Machine-learning estimates, not calculations

| Formula | Space group | System | Theory | Remark | Result |
|---|---|---|---|---|---|
| germanium | - | nearest-neighbour pair of one N atom in an interstitial position and the O_i defect | surrogate HSE06 | shallow levels aren't counted | thermodynamic charge transition level (0/-1) from the valence band 0.62 eV |
| 4H-SiC | - | Cl on C's site next to interstitial Mn | estimated HSE06 | shallow levels aren't counted | ε(0/-1) referenced to the valence band edge 2.92 eV |
| o-HfO2 | Pca21 | Ag on Hf's site next to a vacancy of Hf | surrogate HSE06 | shallow levels aren't counted | ε(-1/-2) − E_V 1.69 eV |
| monoclinic ZrO2 | - | La_Zr-Li_Zr complex | surrogate HSE06 | shallow levels aren't counted | 0/-1 ionization level above the VBM 1.13 eV |
| θ-Al2O3 | - | F on O's site next to interstitial N | estimated HSE06 | shallow levels aren't counted | +3/+2 thermodynamic level (from VBM) 0.19 eV |
| silicon | - | complex of a Co interstitial and an extra, interstitial O atom | ML-estimated HSE06 | shallow levels aren't counted | position of the +1/0 level above the VBM 1.11 eV |